Neural-network predictions for real and hypothetical materials

compound; symmetry; case; functional; remark; result
Si₀.₈Al₀.₁₄Sc₀.₀₆O₁.₆₅₅N₀.₁₆₄ glass; -; -; ML-r²SCAN; a learned potential made the glass; energy of formation -2.77 eV per atom
potassium tantalate/LaAl₀.₅In₀.₅O₃ grown on KTaO₃(001); -; -; an ML model of a dielectric-dependent hybrid + spin-orbit coupling; this method failed a lab check; hole barrier from KTaO₃ into LaAl₀.₅In₀.₅O₃ -0.01 eV
Cu2O(WO4); P1; (112) surface, from the bulk band edges; ML-r²SCAN; -; valence band maximum below the vacuum level 6.79 eV
single-layer zirconium nitride chloride/Cu₃Au (111); -; -; ML-r²SCAN+rVV10; -; unrelaxed interfacial cleavage energy 0.35 J/m^2
TiPt₂(031) slab; Immm; -; ML-r²SCAN; -; surface energy per unit area 1.96 J/m^2
film of lead (111) on Sr-ended strontium stannate (010) (orthorhombic perovskite type); -; -; ML-r²SCAN+rVV10 with HSE06 band edges; -; electron barrier height 0.58 eV
SnSb₃H₃₆C₁₆N₁₆; P1̄; -; ML-r²SCAN+rVV10; -; hole effective mass 5.9 m₀
BaSm₂CuO₅; Pc; -; ML-r²SCAN; -; enthalpy of formation -2.91 eV per atom
In₀.₃₇₅Al₀.₆₂₅P/Al₀.₂₅Ga₀.₇₅P grown on InP(001); -; -; ML-HSE06 + spin-orbit coupling; this method failed a lab check; hole barrier from In₀.₃₇₅Al₀.₆₂₅P into Al₀.₂₅Ga₀.₇₅P -0.37 eV
amorphous Ge19As37S42Se2; -; -; an ML model of a learned potential; -; dens. 3.39 g/cm3
Ag₂InAlTe₄; I4̄; -; ML-r²SCAN; -; isotopically pure average lattice thermal conductivity at 300 K (r2SCAN, BTE) 1.60 W/m·K
PbHf0.75Sn0.25O3/AgNbO3 on PrScO3(001); -; -; an ML model of a dielectric-dependent hybrid + spin-orbit coupling; this method failed a lab check; hole barrier from PbHf₀.₇₅Sn₀.₂₅O₃ into AgNbO₃ -0.08 eV
BaLuAuSe₃; R3̄m; selenium vacancy; ML-r²SCAN+rVV10 with HSE06 band edges; further charges may be stable; (-1/0) charge transition level above the VBM 1.63 eV
film of cadmium (0001) on zinc fluoride (110) (rutile type); -; -; ML-r²SCAN+rVV10 with HSE06 band edges; -; electron barrier height 0.64 eV
Sr₃Zn₃Sn₅; P3̄; -; ML-r²SCAN; -; shear modulus μ 25.3 GPa
Cs₃Zn₂HgF₁₂; Pmn2₁; -; ML-r²SCAN; -; CBM effective mass 8.3 m₀
CsRu₂Ge₂; I4/mmm; -; ML-r²SCAN; -; free-carrier plasma frequency 3.03 eV
I4/mmm Y₂BiO₂ (001) on top of P4/nmm calcium hydride chloride (001); -; -; ML-r²SCAN+rVV10 with HSE06 band edges; this method failed a lab check; electron barrier height 0.84 eV
Co₂CrN₃(010) slab; Imm2; -; ML-r²SCAN; -; surface energy per unit area 1.44 J/m^2
bismuth vanadate; P3₁21; -; ML-HSE06; -; high-frequency dielectric constant 4.38
MgMoO4; F-43m; (110) surface, from the bulk band edges; ML-HSE06; -; valence band maximum below the vacuum level 9.68 eV
Rb₂AuP; Cmcm; strontium at the gold position; ML-r²SCAN+rVV10 with HSE06 band edges; further charges may be stable; (0/+1) charge transition level above the VBM 1.32 eV
Sr₃Pd₄Zn₇; C2/m; -; ML-r²SCAN; -; predicted band gap 0.00 eV
GaAlTeS; P3m1; -; ML-r²SCAN+rVV10; -; enthalpy of formation -0.64 eV per atom
Li₂PbZrF₈; I4̄m2; -; ML-r²SCAN; -; ion-clamped dielectric constant (r²SCAN) 2.54
silver(III) oxide; Fdd2; strontium at the silver position; ML-HSE06; further charges may be stable; (0/+1) charge transition level above the VBM 0.94 eV
Ge₇Si₉; Pm; nickel at the germanium position; ML-HSE06; further charges may be stable; (-1/0) charge transition level above the VBM 0.33 eV
LuAlTe₃; Ama2; -; ML-r²SCAN+rVV10; -; enthalpy of formation -1.02 eV per atom
amorphous In2S68Te30; -; -; ML-r²SCAN+rVV10; a learned potential made the glass; elastic modulus (E) 14.3 GPa
Ca0.5Pb0.5Zr0.5Hf0.5O3/Na0.5Ag0.5Nb0.25Sb0.75O3 on BaSnO3(001); -; -; an ML model of a dielectric-dependent hybrid + spin-orbit coupling; this method failed a lab check; electron barrier from Ca₀.₅Pb₀.₅Zr₀.₅Hf₀.₅O₃ into Na₀.₅Ag₀.₅Nb₀.₂₅Sb₀.₇₅O₃ -2.80 eV
BeZnSe₂(115) slab; P4̄m2; -; ML-r²SCAN; -; surface energy per unit area 0.47 J/m^2
Ag₂GeTeS₂(100) slab; Imm2; from the bulk band edges; ML-HSE06; -; valence band maximum below the vacuum level 5.65 eV